Surrogate-model predictions

ordered Hf₀.₅Zr₀.₅O₂ (Pc), As_Hf–Y_Zr complex, chemically ordered alloy by ML-estimated DFT-HSE06 => binding energy (positive if they attract) (Fermi level at mid-gap) 0.43 eV
4H-silicon carbide (P6₃mc), Co_Si–Te_C complex by ML-DFT-HSE06 => binding energy (positive if they attract) (Co_Si(-1) + Te_C(+2) → Co_Si–Te_C(+1)) 1.95 eV
quartz (silica) (P3₂21), C_O–Nb_Si complex by ML-predicted DFT-HSE06 => binding energy (positive if they attract) (C_O(+2) + Nb_Si(+1) + h⁺ → C_O–Nb_Si(+4)) -0.69 eV
zinc-blende gallium phosphide, C_P–Coᵢ complex by estimated DFT-HSE06 => binding energy (positive if they attract) (C_P(-1) + Co_i(+1) → C_P–Co_i(0)) 0.68 eV